Machine-learning estimates, not calculations

compound  symmetry  case  functional  remark  result
4H-SiC  P63mc  interstitial Fe next to interstitial Li  ML-predicted HSE06  shallow levels aren't counted  transition level above valence band (+1/-1) 2.95 eV
diamond cubic silicon  Fd-3m, cubic  defect pair of interstitial O and interstitial vanadium  estimated HSE06  shallow levels aren't counted  transition level above valence band (+1/0) 1.1 eV
monoclinic HfO2  P21/c  Li on Hf's site next to interstitial K  ML-estimated HSE06  shallow levels aren't counted  transition level above valence band (0/-2) 1.54 eV
wurtzite AlN  P63mc  Sb on Al's site next to Sc on Al's site  ML-HSE06  shallow levels aren't counted  transition level above valence band (0/-1) 5.2 eV
alpha-Al2O3  R-3c  N on O's site next to S on O's site  ML-HSE06  shallow levels aren't counted  transition level above valence band (+1/0) 2.77 eV
low quartz (silica)  -  As–Fe defect pair (As_O–Fe_Si)  ML-predicted HSE06  shallow levels aren't counted  transition level above valence band (-1/-2) 5.86 eV
cubic diamond (carbon)  -  I–N defect pair (I_C–Nᵢ)  ML-predicted HSE06  shallow levels aren't counted  transition level above valence band (+1/0) 3.32 eV
hafnium silicate (HfSiO₄)  I4₁/amd, tetragonal  Mn–Ni defect pair (Mn_Hf–Ni_Si)  ML-HSE06  shallow levels aren't counted  transition level above valence band (-1/-2) 2.91 eV
baddeleyite (zirconia)  -  Ba–Sr defect pair (Ba_Zr–Sr_Zr)  estimated HSE06  shallow levels aren't counted  transition level above valence band (0/-2) 1.59 eV
monoclinic gallium oxide  -  Ga–vacancy defect pair (Ga_O–Va_O)  estimated HSE06  shallow levels aren't counted  transition level above valence band (+3/+1) 2.37 eV
zinc-blende gallium arsenide  F-43m, cubic  F–Ti defect pair (F_As–Ti_Ga)  ML-HSE06  shallow levels aren't counted  transition level above valence band (+2/+1) 0.46 eV
calcium fluoride (CaF₂)  Fm-3m, cubic  C–K defect pair (C_Ca–K_Ca)  ML-estimated HSE06  shallow levels aren't counted  transition level above valence band (+2/+1) 1.09 eV
IGZO (InGaZnO₄)  P2/m, monoclinic  vacancy–O defect pair (Va_Zn–Oᵢ), modeled as an ordered alloy  surrogate HSE06  shallow levels aren't counted  transition level above valence band (+2/+1) 0.74 eV